# Approximate values from a learned model for materials that may not exist (not first-principles results)

We ran ML-DFT-r2SCAN on ThCo₄Ga (Cccm) and found that its second-order elastic constant C13 is 98 GPa.
When Ba₆AsN (C2/m) is calculated with ML-DFT-r2SCAN, the second-order elastic constant C13 is 6 GPa.
When Fe₆Mo₄Ir₅ (R3m) is calculated with ML-DFT-r2SCAN, the second-order elastic constant C13 is 165 GPa.
We ran ML-DFT-r2SCAN on Hf₂Ni₂InBi (I4̄2d) and found that its second-order elastic constant C13 is 71 GPa.
When BaCaSi (Pnma) is calculated with ML-DFT-r2SCAN, the second-order elastic constant C13 is 20 GPa.
When Ca₃Ag₂Zn₇ (R3̄m) is calculated with ML-DFT-r2SCAN, the second-order elastic constant C13 is 42 GPa.
We ran ML-DFT-r2SCAN on La₂IrAgZn₄ (Pmmm) and found that its second-order elastic constant C13 is 56 GPa.
When Hf₃Zr₃Ga₄Co₆Pd₅ (Cmcm) is calculated with ML-DFT-r2SCAN, the second-order elastic constant C13 is 118 GPa.
When Sc₂CrGa₉Cu₂Au₆ (R3m) is calculated with ML-DFT-r2SCAN, the second-order elastic constant C13 is 83 GPa.
We ran ML-DFT-r2SCAN on IrAuCu₂ (P4/mmm) and found that its second-order elastic constant C13 is 177 GPa.
When TiVMo₄ (C2/m) is calculated with ML-DFT-r2SCAN, the second-order elastic constant C13 is 161 GPa.
We ran ML-DFT-r2SCAN on Y3SiS (Cm) and found that its second-order elastic constant C13 is 42 GPa.